Properties predicted by machine learning:

At the ML-r²SCAN level, TcNaCsF6 [P-31c] (remark: without LO-TO splitting) shows a highest zone-center phonon of 596 cm-1.
At the ML-HSE06 level, Ca4Si3Sn3Se8S8 [P1] (remark: without LO-TO splitting) shows a highest zone-center phonon of 533 cm-1.
At the ML-r²SCAN level, Zn6K2O7 [P42/mnm] (remark: without LO-TO splitting) shows a highest zone-center phonon of 641 cm-1.
According to ML-r²SCAN, Na2GeS3 [C2/c] (remark: without LO-TO splitting) has a highest zone-center phonon of 434 cm-1.
According to ML-r²SCAN, RhNiAlMg [Pm-3m] (remark: without LO-TO splitting) has a highest zone-center phonon of 336 cm-1.
At the ML-r²SCAN level, Pt2Rh5Fe [I4/mmm] (remark: without LO-TO splitting) shows a highest zone-center phonon of 241 cm-1.
At the ML-r2SCAN+rVV10 level, potassium trisulfide (K2S3) [Cmc21] (remark: without LO-TO splitting) shows a highest zone-center phonon of 459 cm-1.
At the ML-r2SCAN+U level, sodium sulfate (Na2SO4) [Fd-3m] (remark: without LO-TO splitting) shows a highest zone-center phonon of 1126 cm-1.